Estimated by a model fitted to DFT

estimated DFT-HSE06 run on zinc-blende SiGe, complex formed by Ga on the Si site and O on the Ge site, an ordered alloy finished: binding energy (positive if they attract) (Ga_Si(-1) + O_Ge(+2) → Ga_Si–O_Ge(+1)) = 1.39 eV
ML-estimated DFT-r2SCAN run on ZrO2 in P21/c, I migration by the interstitial mechanism, monoclinic, charge -1 finished: migration barrier = 1.75 eV
ML-predicted DFT-HSE06 run on monoclinic HfO₂ in P2₁/c, complex formed by I on the O site and interstitial N finished: binding energy (positive if they attract) (I_O(+1) + N_i(+2) → I_O–N_i(+3)) = -0.12 eV
ML-estimated DFT-HSE06 run on rutile SnO₂ in P4₂/mnm, complex formed by C on the Sn site and Mg on the Sn site finished: binding energy (positive if they attract) (between neutral defects) = 1.45 eV
estimated DFT-HSE06 run on hexagonal La₂O₃ in P3̄m1, complex formed by Cl on the O site and interstitial Fe (remark: shallow levels aren't counted) finished: transition level above valence band (-1/-2) = 5.21 eV
ML-predicted DFT-HSE06 run on 4H-SiC, complex formed by N on the C site and Pt on the C site finished: binding energy (positive if they attract) (between neutral defects) = 1.66 eV
ML-predicted DFT-HSE06 run on diamond cubic Si in Fd-3m, interstitial Cr next to interstitial F finished: binding energy (positive if they attract) (Cr_i(+1) + F_i(-1) → Cr_i–F_i(0)) = 1.06 eV
ML-estimated DFT-HSE06 run on cubic diamond (C), complex formed by a substitutional Au dopant and interstitial F (remark: shallow levels aren't counted) finished: transition level below conduction band (-2/-3) = 0.39 eV
ML-estimated DFT-HSE06 run on α-SnO, complex formed by Cu on the Sn site and Li on the Sn site finished: binding energy (positive if they attract) (between neutral defects) = 0.57 eV
ML-estimated DFT-HSE06 run on wurtzite GaN in P6₃mc, complex formed by Fe on the Ga site and Mn on the Ga site (remark: shallow levels aren't counted) finished: transition level below conduction band (+1/0) = 2.28 eV
ML-estimated DFT-HSE06 run on InGaZnO₄ in P2/m, complex formed by Cd on the Ga site and Ge on the In site, an ordered alloy finished: binding energy (positive if they attract) (Cd_Ga(0) + Ge_In(+1) → Cd_Ga–Ge_In(+1)) = 0.23 eV
ML-DFT-HSE06 run on HfSiO₄ in I4₁/amd, complex formed by Cd on the Si site and Mg on the Hf site finished: binding energy (positive if they attract) (Fermi level at the valence band's top) = 0.59 eV
surrogate DFT-r2SCAN run on MgO in Fm-3m, Co migration by the interstitial mechanism, rock-salt, charge -1 finished: migration barrier = 0.55 eV
ML-DFT-r2SCAN run on InP in F4̄3m, Au interstitial migration, zinc-blende, q = +1 finished: migration barrier = 0.65 eV
ML-DFT-HSE06 run on zinc-blende AlAs in F4̄3m, complex formed by Na on the Al site and Sr on the Al site finished: binding energy (positive if they attract) (Na_Al(0) + Sr_Al(0) → Na_Al–Sr_Al(0)) = 0.6 eV
estimated DFT-HSE06 run on rhombohedral LaAlO₃ in R3̄c, complex formed by Ag on the Al site and an O-on-La antisite finished: binding energy (positive if they attract) (between neutral defects) = 2.56 eV